Estimates, from a fitted model

For each compound: ML-estimated shear modulus [GPa]; ML-estimated Debye θ [K]; ML-estimated ΔH_f [eV/atom]; ML-estimated thermal conductivity [W/(m K)]; ML-estimated T_m [K]
Ni0.5Co0.5B2 is 130 769 -0.23 33 1600
Bi0.23Sb1.77Te3 is 19 165 -0.13 1.2 850
SbO is 25 255 -1.2 3.5 1100
Ba4Pt3Cl2O8 is 26 226 -2.0 2.0 1600
NaTcO4·3H2O is 12 331 -1.2 1.5 510
Nb2S is 70 368 -0.75 7.4 2000
NaEu(FeAs)4 is 34 259 -0.49 2.2 1300
Be3Pd3Pt is 75 358 -0.57 51 1600
AsF3 is 7.0 186 -2.2 1.3 300
Al2Fe3Ge3O12 is 80 606 -2.2 4.1 1700
Ti0.885Cr0.028Sc0.084O0.0018 is 46 388 -0.04 9 1600
RbInSi2O6 is 48 466 -2.7 3.3 1700
SmInS3 is 31 274 -1.5 1.1 1400
CdAgI3 is 7.3 107 -0.55 0.33 650
BaNd2Fe2O7 is 71 433 -2.9 3.6 2000
Rh0.9Pd0.1 is 130 440 0.01 110 2000
Fe2.086O4Yb0.894 is 49 422 -2.3 5.5 1800
SiPd6 is 53 288 -0.35 29 1500
FeVRu is 90 427 -0.14 16 1700
Ge0.79Ti1.21Fe2 is 100 483 -0.48 14 1700
Mn2AlCl2 [Cmmm, No. 65] is 20 268 -1.0 4.7 950
Al0.16In0.64Co6.32W0.88 is 80 388 0.00 14 1500
CsCaN2 is 16 217 -0.44 2.6 980
Mn0.75Fe0.25 is 73 426 -0.05 13 1400
YbNi1.8Te0.2Si2 is 57 335 -0.76 20 1700
Sr(CsO)2 is 13 179 -1.9 1.0 1200
Co2As3P is 100 506 -0.36 11 1400
AgPdSe2 is 17 180 -0.22 1.0 920
Ti2Hf3 [P63/mmc, No. 194] is 46 252 -0.04 19 2000
ZrZnSb2Co2 is 55 324 -0.48 9 1400
TiB4O8 is 76 751 -2.8 7.4 1300
AlBTa is 140 509 -0.52 36 2400